Estimated by a model fitted to DFT

Formula; Space group; System; Theory; Remark; ε(7+/5+) − E_v [eV]
monoclinic HfO2; P21/c; F on O's site next to Si on O's site; estimated HSE06; shallow levels aren't counted; 1.79